Estimated by a model fitted to DFT

At the ML-r2SCAN+rVV10 level, NbAs2(001) grown on WTe2(001) shows a work of separation per unit area of 1.1 J m-2.

At the ML-r2SCAN+rVV10 level, cubic ZrO2(111) grown on InN(0001)A shows a work of separation per unit area of 1.7 J m-2.

According to ML-r2SCAN+rVV10, F-43m ZnTe(111)B on P-3c1 Mg4Nb2O9(0001) has a work of separation per unit area of 0.8 J m-2.

According to ML-r2SCAN+rVV10, cubic ZrO2(110) grown on CdZnTe2(112) [zincblende (110)] has a work of separation per unit area of 0.7 J m-2.

According to ML-r2SCAN+rVV10, P63/mmc Co(10-11) on P-3m1 BaMg2Bi2(10-11) (remark: this method failed a lab check: work of separation) has a work of separation per unit area of 1.5 J m-2.

At the ML-r2SCAN+rVV10 level, LaCu2(10-11) grown on TiSi2(001) (Fddd) shows a work of separation per unit area of 2.6 J m-2.

At the ML-r2SCAN+rVV10 level, PtGe(001) grown on CoAl(100) shows a work of separation per unit area of 4.2 J m-2.

According to ML-r2SCAN+rVV10, Os(10-10) grown on Cu2HgSiTe4(110) (remark: this method failed a lab check: work of separation) has a work of separation per unit area of 2.2 J m-2.

At the ML-r2SCAN+rVV10 level, Nb4O5(100) grown on W5Si3(110) shows a work of separation per unit area of 3.8 J m-2.

At the ML-r2SCAN+rVV10 level, P-3m1 HfTe2(0001) on I-42d CuGaSe2(110) (remark: this method failed a lab check: work of separation) shows a work of separation per unit area of 0.2 J m-2.

At the ML-r2SCAN+rVV10 level, I4/mmm Pa(110) on P63/mmc NiSb(10-10) shows a work of separation per unit area of 2.9 J m-2.

At the ML-r2SCAN+rVV10 level, Fm-3m K2S(111) on Pm-3m LaAlO3(110) shows a work of separation per unit area of 0.4 J m-2.

At the ML-r2SCAN+rVV10 level, SrTl(100) grown on CuAl2(110) shows a work of separation per unit area of 1.8 J m-2.

According to ML-r2SCAN+rVV10, ScS(100) grown on BaMg2P2(0001) (remark: this method failed a lab check: work of separation) has a work of separation per unit area of 0.8 J m-2.

According to ML-r2SCAN+rVV10, ZnCN2(100) grown on Sr2Sn(001) has a work of separation per unit area of 1.6 J m-2.

At the ML-r2SCAN+rVV10 level, In(101) on HfGeO4(001) (scheelite structure) (remark: this method failed a lab check: a work of adhesion's change between two substrates) shows an interface separation energy of 0.5 J m-2.

According to ML-r2SCAN+rVV10, Pm-3m ThTe(110) on Cc Ga2Se3(010) (remark: this method failed a lab check: work of separation) has a work of separation per unit area of 1.7 J m-2.

At the ML-r2SCAN+rVV10 level, V8N(110) grown on cubic GaN(110) (remark: this method failed a lab check: work of separation) shows a work of separation per unit area of 3.3 J m-2.

According to ML-r2SCAN+rVV10, Sn(110) grown on NdGa2(0001) has a work of separation per unit area of 2.1 J m-2.

At the ML-r2SCAN+rVV10 level, the TiAl(101)–B-terminated MoB2(0001) interface (remark: this method has passed no lab check, and failed one on pairs that react) shows an interface separation energy of 4.6 J m-2.

At the ML-r2SCAN+rVV10 level, Pm-3m MgAu(111) on Pm-3m ZrIr3(100) shows a work of separation per unit area of 3.4 J m-2.

At the ML-r2SCAN+rVV10 level, hexagonal La(0001) grown on Co2AlSi2(01-11) shows a work of separation per unit area of 2.7 J m-2.

At the ML-r2SCAN+rVV10 level, P4/mmm TiAl(101) on Pnnm CaCl2(110) (remark: this method failed a lab check: work of separation) shows a work of separation per unit area of 0.6 J m-2.

According to ML-r2SCAN+rVV10, I-42d CuInS2(110) on Pnma GdAlO3(001) has a work of separation per unit area of 1.4 J m-2.

According to ML-r2SCAN+rVV10, Rh(110) grown on Nb3Sn(111) has a work of separation per unit area of 5.7 J m-2.

According to ML-r2SCAN+rVV10, ZrC(100) grown on Nb4N5(001) has a work of separation per unit area of 2.3 J m-2.

At the ML-r2SCAN+rVV10 level, Fm-3m Rh(111) on Fm-3m CaSe(100) (remark: this method failed a lab check: work of separation) shows a work of separation per unit area of 1.4 J m-2.

According to ML-r2SCAN+rVV10, ZnSe(100) grown on CaHBr(001) has a work of separation per unit area of 0.3 J m-2.

According to ML-r2SCAN+rVV10, P-6m2 ZrTe(11-20) on I-42d AgAlS2(110) (remark: this method failed a lab check: work of separation) has a work of separation per unit area of 1 J m-2.

According to ML-r2SCAN+rVV10, Pm-3m RuAl(100) on P42/mnm MgF2(100) (remark: this method failed a lab check: work of separation) has a work of separation per unit area of 0.9 J m-2.

At the ML-r2SCAN+rVV10 level, CoPt(001) grown on Bi2Ti4O11(201) (remark: this method failed a lab check: work of separation) shows a work of separation per unit area of 1.9 J m-2.

At the ML-r2SCAN+rVV10 level, Ni(100) grown on LaSb5O12(10-14) (remark: this method failed a lab check: work of separation) shows a work of separation per unit area of 2 J m-2.